Machine-learning estimates for known or invented materials:

| crystal | symmetry | method | shear modulus [GPa] |
|---|---|---|---|
| Be$_{2}$MoWO$_{8}$ | R$\bar{3}$m, no. 166 | ML-DFT (r2SCAN) | 55 |